Estimates, from a fitted model

Columns: ML-estimated volume per atom [Å³ per atom]; ML-estimated highest phonon frequency [cm-1]; ML-estimated ΔH_f [eV/atom]; ML-estimated thermal conductivity [W/(cm K)]; ML-estimated Debye temperature Θ_D [kelvin]
Cl3KZn: 26.3, 320, -1.82, 0.0089, 200
CdRb: 44.1, 110, -0.06, 0.086, 105
Al2As2BaF2O8: 12.69, 980, -2.74, 0.0261, 439
Ca2Rh21B6: 13.20, 510, -0.31, 0.179, 361
MnNi0.75Rh0.25: 13.16, 280, -0.25, 0.54, 384
Ba4C3F5Na3O9 (P63mc): 14.80, 1500, -2.80, 0.0139, 317
As5CdH4IO2: 19.50, 1900, -0.41, 0.0127, 182
AlMgO7Yb4: 12.46, 640, -3.40, 0.0287, 431